# Estimates from a network trained on simulations for possibly hypothetical materials

When P21/m MoTe2(001) on P63mc BeO(0001)A is calculated with ML-r²SCAN+rVV10 with HSE06 band edges (remark: this method failed a lab check), the barrier height Φ_Bn is 5.58 eV.
When Ba8Be2GeSi5O16(BO3)4 in P2 is calculated with ML-r²SCAN, the optical dielectric constant is 2.89.
We ran ML-r²SCAN+rVV10 on Na2SrNb2O7 in I4/mmm and found that its estimated band-gap energy is 2.02 eV.
We ran ML-r²SCAN on ZrO2 with a WRu metal gate (remark: a learned potential made the glass) and found that its unrelaxed work of separation is 2.62 J m-2.
When Sr2Ag3Ga5 in P-4m2 is calculated with ML-r²SCAN, the bulk modulus B is 61 GPa.
When a film of tetragonal AgAlSe2(101) on cubic C(110) is calculated with ML-r²SCAN+rVV10 with HSE06 band edges, the hole barrier from the film into the substrate is 0.43 eV.
When PdCu on Si(110), with segregated B is calculated with ML-r²SCAN, the γ_int is -0.73 J m-2.
We ran ML-r²SCAN+rVV10 on C37Si23Fe25O15 glass (mass density 1.775 g cm⁻³) (remark: a learned potential made the glass) and found that its Young modulus is 95 GPa.
When interstitial Sc in NaScSnN2 in P63mc is calculated with ML-r²SCAN with HSE06 band edges (remark: further charges may be stable), the (0/-) acceptor level above the valence band is 1.65 eV.
When the junction between β-(In0.25Ga0.75)2O3 and β-(Al0.625Ga0.375)2O3, (001) orientation, at the in-plane lattice constant of β-AlIn0.5Ga0.5O3 is calculated with an ML model of a dielectric-dependent hybrid with spin–orbit coupling (remark: this method failed a lab check), the electron barrier from the first layer into the second layer is 1.33 eV.
When 37Al2O3–36B2O3–27La2O3 glass (mol%) is calculated with ML-r²SCAN (remark: a learned potential made the glass), the static k value is 11.3.
When MnCuSb2 in P-3m1 is calculated with ML-r²SCAN, the estimated band-gap energy is 0.00 eV.